Surrogate-model predictions

- hexagonal LaZn5 (0001) deposited on cubic Li3Sb (111): ML-estimated r2SCAN+rVV10 (remark: this method failed a lab check: work of separation) work of interfacial separation 1.24 J/m^2
- rhombohedral ZrCl2 (0001) deposited on cubic RbF (100): ML-estimated r2SCAN+rVV10 work of interfacial separation 0.13 J/m^2
- cubic YPt3 (100) deposited on hexagonal Hf2S (0001): ML-estimated r2SCAN+rVV10 work of interfacial separation 6.14 J/m^2
- P6/mmm SrAg5(11-21) on P42/mnm MgTa2O6(101): ML-estimated r2SCAN+rVV10 (remark: this method failed a lab check: work of separation) work of interfacial separation 0.85 J/m^2
- Al3Sc (111) on Li-terminated LiAlO2 (101): ML-estimated r2SCAN+rVV10 (remark: this method failed a lab check: a work of adhesion's change between two substrates) work of separation (WoS) 0.88 J/m^2
- Fm-3m HoTe(100) on I4/mcm TiSb2(101): ML-estimated r2SCAN+rVV10 work of interfacial separation 1.2 J/m^2
- monoclinic Pd5B2 (100) deposited on cubic CeO2 (110): ML-estimated r2SCAN+rVV10 (remark: this method failed a lab check: work of separation) work of interfacial separation 1.42 J/m^2
- hexagonal Ti (0001) deposited on tetragonal ZnIn2Se4 (001): ML-estimated r2SCAN+rVV10 (remark: this method failed a lab check: work of separation) work of interfacial separation 2.94 J/m^2
- P63/mmc MnTe(0001) on R-3m TlErS2(0001): ML-estimated r2SCAN+rVV10 work of interfacial separation 0.37 J/m^2
- TiSi2 (010) [Fddd] deposited on hexagonal NbN (10-12): ML-estimated r2SCAN+rVV10 work of interfacial separation 3.69 J/m^2
- P63/mmc Os(0001) on I4/mcm Ir3Si(101): ML-estimated r2SCAN+rVV10 work of interfacial separation 5.57 J/m^2
- TaN (10-11) [P-62m] deposited on orthorhombic SrSn (010): ML-estimated r2SCAN+rVV10 work of interfacial separation 1.41 J/m^2
- cubic Nb (110) deposited on tetragonal ScVO4 (110): ML-estimated r2SCAN+rVV10 (remark: this method failed a lab check: work of separation) work of interfacial separation 2.28 J/m^2
- orthorhombic SiS2 (110) deposited on tetragonal ZnGeP2 (100): ML-estimated r2SCAN+rVV10 work of interfacial separation 0.21 J/m^2
- tetragonal Sr2TiO4 (001) deposited on cubic LiI (100): ML-estimated r2SCAN+rVV10 work of interfacial separation 0.37 J/m^2
- hexagonal Pt2Si3 (0001) deposited on cubic Li (110): ML-estimated r2SCAN+rVV10 work of interfacial separation 2.31 J/m^2
- Al (001) on Ta-terminated tungsten carbide-structured TaN (10−12): ML-estimated r2SCAN+rVV10 (remark: this method has passed no lab check, and failed one on pairs that react) work of separation (WoS) 3.35 J/m^2
- hexagonal AlN (11-20) deposited on orthorhombic LaBO3 (101): ML-estimated r2SCAN+rVV10 work of interfacial separation 1.44 J/m^2
- CoAl (110) on B-terminated ReB2 (0001): ML-estimated r2SCAN+rVV10 (remark: this method has passed no lab check, and failed one on pairs that react) work of separation (WoS) 3.32 J/m^2
- cubic Nb3Au (100) deposited on orthorhombic Cs2S (100): ML-estimated r2SCAN+rVV10 (remark: this method failed a lab check: work of separation) work of interfacial separation 1.07 J/m^2
- P6422 TaSi2(0001) on P63/mmc V2AlC(0001): ML-estimated r2SCAN+rVV10 work of interfacial separation 5.82 J/m^2
- orthorhombic NiB (010) deposited on rhombohedral LiNbO3 (11-20): ML-estimated r2SCAN+rVV10 (remark: this method failed a lab check: work of separation) work of interfacial separation 0.97 J/m^2
- cubic Cu (111) deposited on cubic Mo (100): ML-estimated r2SCAN+rVV10 work of interfacial separation 3.75 J/m^2
- rhombohedral NaInSe2 (10-14) deposited on cubic ZnTe (110): ML-estimated r2SCAN+rVV10 work of interfacial separation 0.4 J/m^2
- cubic ScPd3 (100) deposited on orthorhombic ZrPtGe (001): ML-estimated r2SCAN+rVV10 work of interfacial separation 3.37 J/m^2
- tetragonal WSi2 (110) deposited on tetragonal CdAs2 (100): ML-estimated r2SCAN+rVV10 (remark: this method failed a lab check: work of separation) work of interfacial separation 1.68 J/m^2
- tetragonal VNi3 (112) deposited on tetragonal Ni3P (110): ML-estimated r2SCAN+rVV10 work of interfacial separation 3.96 J/m^2
- rhombohedral Pt3Te4 (0001) deposited on cubic Ti3AlN (110): ML-estimated r2SCAN+rVV10 work of interfacial separation 2.54 J/m^2
- hexagonal MoP (10-10) deposited on orthorhombic Pd3S (001): ML-estimated r2SCAN+rVV10 work of interfacial separation 2.51 J/m^2
- Imm2 Cu2GeTe3(121) on Cmc21 Zn2PN3(100): ML-estimated r2SCAN+rVV10 (remark: this method failed a lab check: work of separation) work of interfacial separation 0.65 J/m^2
- TiSi2 (021) [Cmcm] deposited on hexagonal Dy (0001): ML-estimated r2SCAN+rVV10 work of interfacial separation 3.16 J/m^2
- cubic VIr3 (111) deposited on cubic YbIn (110): ML-estimated r2SCAN+rVV10 work of interfacial separation 3.33 J/m^2